Values estimated by a neural network for real and hypothetical materials (not first-principles results):

Crystal  Symmetry  System  Method  Remark  Result
SrAg2O4  I41/a  -  ML-DFT-r2SCAN  -  average longitudinal optical (LO) phonon energy 41.7 meV
Si2CN4 (100) (Aea2) deposited on Gd3GaO6 (110) (Cmc21)  -  -  ML-r2SCAN+rVV10  -  interface dipole potential 2.15 eV
Mg7Zr8Ir7PdAu  P-62m  -  ML-DFT-r2SCAN  -  maximum atomic magnetic moment μ_max 0.132 Bohr magnetons
AgGa3P2Se2  P-4m2  -  ML-r2SCAN+rVV10 and r2SCAN  -  longitudinal g_max 13 mV m/N
C10IBrO4F8  P21  -  ML-r2SCAN+rVV10 shifted to the HSE06 gap  -  birefringence at 589 nm 0.28
Tl3Ag3As3Br5Cl10  P-6  -  ML-r2SCAN+rVV10  -  E_coh (SOC) 2.62 eV/atom
C10H18N2O8Zn  P21/c  H vacancy  ML-DFT-HSE06  further charges may be stable  acceptor level (0/-) below Ec 1.61 eV
CaRh3AgB  C2/c  -  ML-DFT-r2SCAN  -  position of the lowest plasmon resonance 11.0 eV
I41/a NbO2(101) on R-3c Ga2O3(0001)  -  -  ML-r2SCAN+rVV10  -  interface dipole potential -0.38 eV
Ni5Ta4Mg4  I4/m  -  ML-DFT-r2SCAN  -  minimum Drude plasma frequency over polarization directions 2.45 eV
Zr3Ti4Ni18C  I4/mmm  -  ML-DFT-r2SCAN  -  unscreened Drude plasma frequency ħω_p 2.21 eV
PuCu2Si2  I4/mmm  -  ML-DFT-r2SCAN  -  B/G 1.54